Please note that all values here are machine-learned estimates of the indicated method's results, not actual calculations or measurements. Some random noise has been added.

Checked the ML-predicted r²SCAN work of separation after relaxation for an overlayer of W(110) on MoSi2(101) with F at 4.3 atoms per nm² at the buried interface (remark: not checked against measurements) and got 1.9 J m⁻².
Turning to the Al3Sc(111)/AlF3(01-12) boundary decorated with N at an areal density of 11.8 nm^-2 (remark: not checked against measurements), the ML-predicted r²SCAN relaxed separation work (lower of the values for leaving the impurity on the film or on the substrate) amounts to about 0.8 J m⁻².
The ML-predicted HSE binding energy (positive if they attract) (between neutral defects) for the Sc–Cl complex (Sc_i–Cl_i) in cubic scandia is 5.14 eV.
For the dopant segregation energy (best interface site relative to the semiconductor interior, negative if the interface is preferred) for one Zn atom in an interstitial position at the interface of Ni3Sn4 (relaxed from COD 2106093) on Ge(110) (remark: an idealized interface), the ML-predicted r²SCAN value is -2.07 eV.
For a nearest-neighbor Va_Hf–Pt_i pair in HfZrO4 (Pc, no. 7, ordered alloy structure), ML-predicted HSE gives the binding energy E_b for neutral pair from neutral constituents (positive if bound) as 10.22 eV.
The ML-predicted HSE functional places the binding energy of the complex for neutral pair from neutral constituents (positive if bound) for Ta_i–Be_Ge in Ge at 2.05 eV.
